# Predictions of a model fitted to DFT for materials that may not exist (not calculations)

With ML-DFT (r2SCAN), we obtain for YScIn2Ni11 (Cccm) a spectral width of the indefinite-permittivity range of 0.000 eV. Calculations on Au8ZnSb2 (Immm) with ML-DFT (r2SCAN) yield a spectral width of the indefinite-permittivity range of 0.000 eV. Calculations on Ba4La3Dy3Mg6Pt2 (P-4m2) with ML-DFT (r2SCAN) yield a spectral width of the indefinite-permittivity range of 0.000 eV. With ML-DFT (r2SCAN), we obtain for Ba2AgAu4Zn3 (P-4m2) a spectral width of the indefinite-permittivity range of 0.000 eV. Calculations on Ca4Al8NiAgPtRh2 (P-3m1) with ML-DFT (r2SCAN) yield a spectral width of the indefinite-permittivity range of 0.000 eV. Calculations on Sc2TiAlN (P4/mmm) with ML-DFT (r2SCAN) yield a spectral width of the indefinite-permittivity range of 0.000 eV. Calculations on ScHf5Pd6 (Immm) with ML-DFT (r2SCAN) yield a spectral width of the indefinite-permittivity range of 0.000 eV. With ML-DFT (r2SCAN), we obtain for Ba3PtC4 (C2/m) a spectral width of the indefinite-permittivity range of 0.001 eV. Calculations on LuMn7Al7SnPd29 (P-3m1) with ML-DFT (r2SCAN) yield a spectral width of the indefinite-permittivity range of 0.000 eV. Calculations on BaAg2Ti2 (P4/nmm) with ML-DFT (r2SCAN) yield a spectral width of the indefinite-permittivity range of 0.000 eV. With ML-DFT (r2SCAN), we obtain for BaY3In6TcPd2 (Immm) a spectral width of the indefinite-permittivity range of 0.000 eV. With ML-DFT (r2SCAN), we obtain for SrCdTl (P63/mmc) a spectral width of the indefinite-permittivity range of 0.000 eV.